Estimates for ideal, clean interfaces

| compound | method | separation work [J m⁻²] |
|---|---|---|
| F-43m TmNiSb(110) with a Pnnm In4Te3(010) overlayer | surrogate r2SCAN+rVV10 | 1 |